Estimated by a model fitted to DFT

When Ga on the Al sublattice with an interstitial Co atom as its nearest neighbour in α-Al2O3 is calculated with estimated HSE06, the complex binding energy, Ga_Al(0) + Co_i(-1) → Ga_Al–Co_i(-1) is 1.25 eV. When Ca on Hf's site next to Mn on Hf's site in monoclinic HfO2 is calculated with ML-predicted HSE06, the pair binding energy at total charge -5 is -1.19 eV. We ran surrogate HSE06 hybrid DFT on a defect pair of a bromine-on-silicon substitution and a vanadium-on-silicon substitution in 4H-carborundum and found that its complex binding energy (positive if bound) for Br_Si^{2+} + vanadium_Si^{0} -> (Br_Si–vanadium_Si)^{2+} is 0.59 eV.